Machine-learning estimates, not calculations

Compound; Case; Functional; Remark; Result
m-HfO2; F_O-Fe_i; ML-HSE06; shallow levels aren't counted; (+4/+3) transition level above the valence band 1.59 eV
4H-SiC; Ag_C-Sn_C; ML-HSE06; -; Eb for neutral defects (positive if bound) 0.9 eV